{"formula": "Pb3SiO5", "sg": "P21", "case": "missing O atom", "xc": "ML-DD-RSH-CAM", "remark": "further charges may be stable", "transition level above valence band (+1/0) [eV]": 2.54}
{"formula": "YKTe2", "sg": "P-421m", "case": "substitutional Bi impurity at the Te site", "xc": "ML-r²SCAN+rVV10 with HSE06 band edges", "remark": "further charges may be stable", "transition level above valence band (+1/0) [eV]": 0.36}
{"formula": "RbCaF3", "sg": "P63/mmc", "case": "F vacancy", "xc": "ML-HSE06", "remark": "further charges may be stable", "transition level above valence band (+1/0) [eV]": 7.16}
{"formula": "LaFeO3", "sg": "Cmce", "case": "Fe-on-La antisite", "xc": "ML-r²SCAN with HSE06 band edges", "remark": "further charges may be stable", "transition level above valence band (+1/0) [eV]": 0.82}
{"formula": "Dy3Sn2GeAuSe11", "sg": "P-1", "case": "substitutional Zr impurity at the Dy site", "xc": "ML-r²SCAN with HSE06 band edges", "remark": "further charges may be stable; 4f levels left out", "transition level above valence band (+1/0) [eV]": 1.37}
{"formula": "K3Nb2S11", "sg": "C2/c", "case": "S-on-K antisite", "xc": "ML-HSE06", "remark": "further charges may be stable", "transition level above valence band (+1/0) [eV]": 0.65}
{"formula": "Ge2SiS6", "sg": "C2/c", "case": "H interstitial defect", "xc": "ML-DD-RSH-CAM", "remark": "further charges may be stable", "transition level above valence band (+1/0) [eV]": 2.27}
{"formula": "K3VO3S", "sg": "P21/m", "case": "substitutional Mo impurity at the vanadium site", "xc": "ML-r²SCAN with HSE06 band edges", "remark": "further charges may be stable", "transition level above valence band (+1/0) [eV]": 3.01}
{"formula": "HTa3O8", "sg": "C2/c", "case": "missing O atom", "xc": "ML-HSE06", "remark": "further charges may be stable", "transition level above valence band (+1/0) [eV]": 3.98}
{"formula": "CdO", "sg": "P63mc", "case": "H interstitial defect", "xc": "ML-HSE06", "remark": "further charges may be stable", "transition level above valence band (+1/0) [eV]": 1.01}
{"formula": "Er3InS6", "sg": "Pnnm", "case": "S interstitial", "xc": "ML-HSE06", "remark": "further charges may be stable; 4f levels left out", "transition level above valence band (+1/0) [eV]": 0.59}
{"formula": "CdP2", "sg": "I4122", "case": "substitutional O impurity at the P site", "xc": "ML-HSE06", "remark": "further charges may be stable", "transition level above valence band (+1/0) [eV]": 1.26}
{"formula": "La2S3", "sg": "Fddd", "case": "substitutional In impurity at the La site", "xc": "ML-r²SCAN+rVV10 with HSE06 band edges", "remark": "further charges may be stable", "transition level above valence band (+1/0) [eV]": 0.50}
{"formula": "BaMg2(CO3)2F2", "sg": "Cmcm", "case": "missing O atom", "xc": "ML-r²SCAN with HSE06 band edges", "remark": "further charges may be stable", "transition level above valence band (+1/0) [eV]": 2.69}
{"formula": "CdCa2O4", "sg": "Cmcm", "case": "missing Ca atom", "xc": "ML-HSE06", "remark": "further charges may be stable", "transition level above valence band (+1/0) [eV]": 0.66}
{"formula": "Al3O3N", "sg": "R-3m", "case": "substitutional C impurity at the O site", "xc": "ML-r²SCAN with HSE06 band edges", "remark": "further charges may be stable", "transition level above valence band (+1/0) [eV]": 2.30}